Calculated results with some random noise added

| compound | system | functional | -1/-2 ionization level above the VBM [eV] |
|---|---|---|---|
| monoclinic HfO2 | Ti in place of one Hf atom next to Zr in place of one Hf atom | approximate HSE06 | 5.54 |